| formula | symmetry | case | functional | remark | result |
|---|---|---|---|---|---|
| AgZnAlO3 | P2_1, #4 | - | ML-DFT (r2SCAN) | - | conduction-band effective mass 0.4 mₑ |
| Nb(110)/BaMoO3(100) interface | - | - | ML-r2SCAN+rVV10 | this method failed a lab check | work of interfacial separation 3.0 J m-2 |
| Ba4As2O(001)/GaP(110) interface | - | - | ML-r2SCAN+rVV10 | this method failed a lab check | work of interfacial separation 0.6 J m-2 |
| Nb3Ge/4H-SiC(0001) interface | - | - | ML-r2SCAN with HSE06 band edges | this method failed a lab check | Schottky barrier Φn 1.0 eV |
| CaZrTeO6 | P-31c, #163 | - | ML-DFT (r2SCAN) | - | ion-clamped dielectric constant 3.5 |
| KLiCu2Te2 | C2/m, #12 | - | ML-hybrid DFT (HSE06) | - | estimated bandgap 1.7 eV |
| BaGa2Ge2O8 | P2_1/c, #14 | selenium dopant on a barium site (SeBa), in the growth that favours it most | ML-r2SCAN with HSE06 band edges | further charges may be stable | midgap formation energy 2.1 eV |
| ZnPdScF7 | P21212 | - | ML-DFT (r2SCAN) | - | conduction-band effective mass 20 mₑ |
| In4SnAs2Te | I-4, #82 | (102) surface | ML-r2SCAN+rVV10 | - | surface energy σ 0.6 J m-2 |
| LiGa(110)/RbTbSe2(10-14) interface | - | - | ML-r2SCAN+rVV10 | this method failed a lab check | work of interfacial separation 0.6 J m-2 |
| TiSe2–GaTe monolayer interface | - | - | ML-r2SCAN+rVV10 with HSE06 band edges | this method failed a lab check | Schottky barrier Φn 1.7 eV |
| AgCu2PS4(010)/Sr2B2O5(001) interface, coincidence cell 2 | - | - | ML-r2SCAN+rVV10 with HSE06 band edges | - | band offset VBM(AgCu2PS4) − VBM(Sr2B2O5) 1.8 eV |
| Ga2Sn2O5 | P21/c | neutral O vacancy, O-rich | ML-DFT (r2SCAN) | - | ΔEf 4.0 eV |
| LiGaTiGeO6 | P1, #1 | - | ML-hybrid DFT (HSE06) | - | estimated bandgap 4.8 eV |
| BiSi2Se4 | R-3m, #166 | - | ML-r2SCAN+rVV10 | - | ΔHf -0.3 eV per atom |
| Cu2MgSnS4 | I-42m, #121 | phosphorus dopant on a sulfur site (PS) | ML-r2SCAN with HSE06 band edges | further charges may be stable | charge-state transition level (0/-1) referenced to the VBM 0.8 eV |
| ZnGa2Te4(100) with a CrB4(101) overlayer | - | - | ML-r2SCAN+rVV10 with HSE06 band edges | this method failed a lab check | Schottky barrier Φn 1.1 eV |
| amorphous SiO2/HfO2 with an oxide layer of 75% C and 25% Y | - | - | ML-DFT (r2SCAN) | a learned potential made the glass; this method failed a lab check; the HfO2 is largely crystalline | ΔVT -0.50 V |
| amorphous WNiP (atomic ratio W:Ni:P = 46:38:16) | - | - | ML-DFT (r2SCAN) | a learned potential made the glass | density (d) 14.1 g/cm3 |
| film of In(101) on Sr-terminated SrZrO3(010) (orthorhombic perovskite structure) | - | - | ML-r2SCAN+rVV10 with HSE06 band edges | - | Schottky barrier Φn 1.6 eV |
| Mg5V4MoRh5 | R-3m, #166 | - | ML-DFT (r2SCAN) | - | bulk modulus 141 GPa |
| Cs4U4Co3PtSe12 | Cmcm, #63 | - | ML-r2SCAN+rVV10 | - | ΔHf -1.3 eV per atom |
| BiF3(010)/rhombohedral MoS2(0001) interface | - | - | ML-r2SCAN+rVV10 with HSE06 band edges | - | band offset VBM(BiF3) − VBM(MoS2) -3.5 eV |
| Sc3O3(PO4) | R3m, #160 | oxygen antisite on the phosphorus site (OP) | ML-DD-RSH-CAM | further charges may be stable | charge-state transition level (0/-1) referenced to the VBM 3.8 eV |
| MnAlVGaO6 | Cmc21 | - | ML-r2SCAN+rVV10 | - | ΔHf -2.6 eV per atom |
| ThNBr | P4/nmm, #129 | oxygen dopant on a nitrogen site (ON) | ML-r2SCAN+rVV10 with HSE06 band edges | further charges may be stable | charge-state transition level (+1/0) referenced to the VBM 3.7 eV |
| layered perovskite Ca3Ti2O7 | - | calcium vacancy (VCa), in the growth that favours it most | ML-r2SCAN with HSE06 band edges | further charges may be stable | midgap formation energy 1.7 eV |
| Ru(10-11)–BiOCl monolayer interface | - | - | ML-r2SCAN+rVV10 | - | work of separation without relaxation 0.6 J m-2 |
| Os in Au at 850 K | - | - | ML-DFT (r2SCAN) | - | Gibbs energy of GB segregation -0.1 eV |
| SrZrO3/KTa0.5Nb0.5O3 on a (001) SrHfO3 substrate | - | - | an ML model of a dielectric-dependent hybrid+SOC | this method failed a lab check | band offset CBM(KTa0.5Nb0.5O3) − CBM(SrZrO3) -2.2 eV |
| TlBeCrTe3 | Cmcm, #63 | - | ML-r2SCAN+rVV10 | - | estimated bandgap 0.0 eV |
| I4/mmm Hf3Te2(001) on Pnma YF3(010) | - | - | ML-r2SCAN+rVV10 with HSE06 band edges | this method failed a lab check | Schottky barrier Φn 3.7 eV |